Compound	Functional	Shortest film–substrate distance [Å]
BaSiO₃ (001)/tetragonal GeO₂ (101), lattice match 2	ML-r²SCAN+rVV10	1.87
Fm-3m Rh(111) on R-3m Sr3V2O8(0001)	ML-r²SCAN+rVV10	2.27
Sr₃GeO (100)/cubic SrZrO₃ (110), lattice match 2	ML-r²SCAN+rVV10	2.40
Pnma Co2Si(001) on I4/mmm Ca4As2O(001)	ML-r²SCAN+rVV10	2.46
ZrTe₃ (001)/LaYO₃ (100)	ML-r²SCAN+rVV10	3.13
TaSi₂ (0001)/ScAl₃N₄ (010) [wurtzite (11-20)]	ML-r²SCAN+rVV10	1.88
Ru (10-11)/LaTaO₄ (001), lattice match 2	ML-r²SCAN+rVV10	2.05
TaRu (101)/Nb₅Te₄ (100)	ML-r²SCAN+rVV10	2.59
BaPd (010)/ScAl₃N₄ (010) [wurtzite (11-20)]	ML-r²SCAN+rVV10	2.55
Pd₅B₂ (100)/BaCO₃ (101)	ML-r²SCAN+rVV10	1.95
rhombohedral Al₂O₃ (01-12)/Si (100)	ML-r²SCAN+rVV10	1.73
rhombohedral Ga₂O₃ (01-12)/Si₂N₂O (100)	ML-r²SCAN+rVV10	1.66
ZrSi (010)/PbSe (100)	ML-r²SCAN+rVV10	2.57
P63mc BeO(10-10) on Fm-3m HgF2(100)	ML-r²SCAN+rVV10	1.62
Cr (111)/CsBr (110), lattice match 2	ML-r²SCAN+rVV10	2.66
RuO₂ (100)/Ni₂Si (100)	ML-r²SCAN+rVV10	1.69
hexagonal BN (0001)/orthorhombic BaTiO₃ (100)	ML-r²SCAN+rVV10	2.62
Ti₃InN (100)/Ta₃N₅ (110)	ML-r²SCAN+rVV10	1.96
Bi (0001)/Bi₂MgO₆ (110)	ML-r²SCAN+rVV10	2.10
SrNb₂O₆ (010)/Cu₂HgSiS₄ (110)	ML-r²SCAN+rVV10	2.05
Cu (110)/TeO₂ (101), lattice match 2	ML-r²SCAN+rVV10	1.93
AuSn₄ (001)/YF₃ (010)	ML-r²SCAN+rVV10	2.91
TiAl (110)/VP (10-10)	ML-r²SCAN+rVV10	2.36
Im-3m Li(110) on P-3m1 Sn2Sb2Te5(0001)	ML-r²SCAN+rVV10	2.65